Estimated by a model fitted to DFT

surrogate r2SCAN+rVV10 run on cubic LaPd3(111) deposited on face-centered cubic Pt(111) finished: work of separation = 3.43 J/m^2
surrogate r2SCAN+rVV10 run on Pnma ZrPtGe(001) on Im-3m Li(100) finished: work of separation = 2.38 J/m^2
surrogate r2SCAN+rVV10 run on hexagonal NiSb(10-10) deposited on bcc Cs(110) finished: work of separation = 1.04 J/m^2
surrogate r2SCAN+rVV10 run on cubic ZrC(100) deposited on tetragonal WSi2(110) finished: work of separation = 2.73 J/m^2
surrogate r2SCAN+rVV10 run on rhombohedral Bi4Se3(0001) deposited on monoclinic SrSiO3(10-1) (remark: this method failed a lab check: work of separation) finished: work of separation = 0.44 J/m^2
surrogate r2SCAN+rVV10 run on hexagonal LaGa2(0001) deposited on cubic LaZn(110) finished: work of separation = 2.52 J/m^2
surrogate r2SCAN+rVV10 run on CsCl-type TiTc(111) deposited on B3 AlSb(111)B (remark: this method failed a lab check: work of separation) finished: work of separation = 3.83 J/m^2
surrogate r2SCAN+rVV10 run on I4/mmm TiGa3(001) on Pm-3n Nb3Ge(111) finished: work of separation = 3.24 J/m^2
surrogate r2SCAN+rVV10 run on D019 Ti3Al(0001) deposited on rhombohedral NaBiO3(0001) (remark: this method failed a lab check: work of separation) finished: work of separation = 7.35 J/m^2
surrogate r2SCAN+rVV10 run on orthorhombic Ni2Si(100) deposited on cubic Nb3Pt(100) finished: work of separation = 4.66 J/m^2
surrogate r2SCAN+rVV10 run on face-centered cubic Pd(100) deposited on rhombohedral La4Ti3O12(0001) (remark: this method failed a lab check: work of separation) finished: work of separation = 1.17 J/m^2
surrogate r2SCAN+rVV10 run on orthorhombic Nb3B4(001) deposited on NaCl-type NaI(100) (remark: this method failed a lab check: work of separation) finished: work of separation = 0.7 J/m^2
surrogate r2SCAN+rVV10 run on cubic FeSi(110) deposited on orthorhombic BaAu2P4(001) finished: work of separation = 2.36 J/m^2
surrogate r2SCAN+rVV10 run on orthorhombic Ba5Sb4(100) deposited on cubic PbTiO3(100) finished: work of separation = 1.22 J/m^2
surrogate r2SCAN+rVV10 run on I4/mmm TaNi2(110) on Cmcm Pd3S(111) finished: work of separation = 3.83 J/m^2
surrogate r2SCAN+rVV10 run on B2 LiTl(100) deposited on tetragonal Ta2Ni(101) finished: work of separation = 2.4 J/m^2
surrogate r2SCAN+rVV10 run on orthorhombic BaBr2(001) deposited on cubic ZrO2(111) finished: work of separation = 0.49 J/m^2
surrogate r2SCAN+rVV10 run on hexagonal Re(10-11) deposited on face-centered cubic Pt(100) finished: work of separation = 5.6 J/m^2
surrogate r2SCAN+rVV10 run on inverse perovskite Ti3InN(110) deposited on simple cubic Po(100) finished: work of separation = 2.81 J/m^2
surrogate r2SCAN+rVV10 run on body-centered cubic Nb(111) deposited on orthorhombic La3TaO7(110) (remark: this method failed a lab check: work of separation) finished: work of separation = 1.92 J/m^2
surrogate r2SCAN+rVV10 run on La(111) on a TiO2-ended cubic perovskite-type BaTiO3(001) substrate (remark: this method failed a lab check: a work of adhesion's change between two substrates) finished: work of separation = 2.88 J/m^2
surrogate r2SCAN+rVV10 run on orthorhombic CaTiO3(010) deposited on cubic CaO(100) finished: work of separation = 1.08 J/m^2
surrogate r2SCAN+rVV10 run on orthorhombic BaZnOS(010) deposited on monoclinic Sc2Si2O7(110) finished: work of separation = 0.58 J/m^2
surrogate r2SCAN+rVV10 run on Ti(0001) on a ZrO2(001) (baddeleyite type) substrate (remark: this method failed a lab check: a work of adhesion's change between two substrates) finished: work of separation = 3.09 J/m^2
surrogate r2SCAN+rVV10 run on Pnma GdScO3(110) on Pmc21 AlGaN2(100) [wurtzite (11-20)] finished: work of separation = 2.58 J/m^2
surrogate r2SCAN+rVV10 run on CuPd(110) on a rhombohedral MoB2-type MoB2(01−12) substrate (remark: this method has passed no lab check, and failed one on pairs that react) finished: work of separation = 3.49 J/m^2
surrogate r2SCAN+rVV10 run on tetragonal Ti4O5(101) deposited on hexagonal Ru7B3(0001) finished: work of separation = 4.97 J/m^2
surrogate r2SCAN+rVV10 run on rhombohedral Y2C(10-14) deposited on Co2Si-type Ni2Ge(100) finished: work of separation = 3.13 J/m^2
surrogate r2SCAN+rVV10 run on Im-3m Ta(110) on Fm-3m Rh(111) finished: work of separation = 5.93 J/m^2
surrogate r2SCAN+rVV10 run on orthorhombic Ca2SiO4(010) deposited on hexagonal K3P(10-10) finished: work of separation = 0.94 J/m^2
surrogate r2SCAN+rVV10 run on Ti(0001) on B2O3(01−11) (trigonal boria structure) (remark: this method failed a lab check: a work of adhesion's change between two substrates) finished: work of separation = 1.38 J/m^2
surrogate r2SCAN+rVV10 run on orthorhombic Ag2GeS3(010) deposited on orthorhombic InGaN2(010) [wurtzite (10-10)] finished: work of separation = 1.37 J/m^2